ML estimates for possibly hypothetical materials (not calculations).

Q: What does ML-r2SCAN give for largely disordered Pd3Al on amorphous ZrO2 (remark: a learned potential made the glass; this method failed a lab check)?
A: The gate electrode EWF is 4.41 eV.

Q: What does ML-r2SCAN give for crystalline Mo3Ir on amorphous HfO2, interfacial oxygen 4.5 nm⁻² (remark: a learned potential made the glass; this method failed a lab check)?
A: The gate electrode EWF is 4.54 eV.

Task: estimate the ML-r2SCAN result for Hf3Sc on amorphous Al2O3 (remark: a learned potential made the glass; this method failed a lab check).
Answer: gate electrode EWF 3.57 eV

Q: What does ML-r2SCAN give for AuHf on amorphous HfO2 with 4.5 O/nm² between them (remark: a learned potential made the glass; this method failed a lab check)?
A: The gate electrode EWF is 3.74 eV.

Q: What does ML-r2SCAN give for crystalline CuRh on amorphous HfO2 (remark: a learned potential made the glass; this method failed a lab check)?
A: The gate electrode EWF is 4.80 eV.

Q: What does ML-r2SCAN give for crystalline TiWC2 on amorphous ZrO2, interfacial oxygen 7 nm⁻² (remark: a learned potential made the glass; this method failed a lab check)?
A: The gate electrode EWF is 4.05 eV.

Q: What does ML-r2SCAN give for crystalline Re on amorphous HfO2, interfacial oxygen 7 nm⁻² (remark: a learned potential made the glass; this method failed a lab check)?
A: The gate electrode EWF is 4.95 eV.

Q: What does ML-r2SCAN give for MoTa on amorphous Al2O3 (remark: a learned potential made the glass; this method failed a lab check)?
A: The gate electrode EWF is 3.92 eV.

Task: estimate the ML-r2SCAN result for AuBa on amorphous HfO2, interfacial oxygen 7 nm⁻² (remark: a learned potential made the glass; this method failed a lab check).
Answer: gate electrode EWF 3.86 eV

Task: estimate the ML-r2SCAN result for Lu3Pd on amorphous SiO2 (remark: a learned potential made the glass; this method failed a lab check).
Answer: gate electrode EWF 3.30 eV

Task: estimate the ML-r2SCAN result for AuBa on amorphous HfSiO4, interfacial oxygen 7 nm⁻² (remark: a learned potential made the glass; this method failed a lab check).
Answer: gate electrode EWF 3.94 eV

Task: estimate the ML-r2SCAN result for NbIr on amorphous ZrO2, interfacial oxygen 4.5 nm⁻² (remark: a learned potential made the glass; this method failed a lab check).
Answer: gate electrode EWF 4.30 eV

Q: What does ML-r2SCAN give for AlRh on amorphous Al2O3, interfacial oxygen 7 nm⁻² (remark: a learned potential made the glass; this method failed a lab check)?
A: The gate electrode EWF is 4.91 eV.

Q: What does ML-r2SCAN give for SrV on amorphous ZrO2, interfacial oxygen 4.5 nm⁻² (remark: a learned potential made the glass; this method failed a lab check)?
A: The gate electrode EWF is 3.48 eV.

Task: estimate the ML-r2SCAN result for Al3Zr on amorphous Al2O3 with 4.5 O/nm² between them (remark: a learned potential made the glass; this method failed a lab check).
Answer: gate electrode EWF 3.67 eV

Task: estimate the ML-r2SCAN result for crystalline AgTi on amorphous HfO2, interfacial oxygen 2 nm⁻² (remark: a learned potential made the glass; this method failed a lab check).
Answer: gate electrode EWF 3.75 eV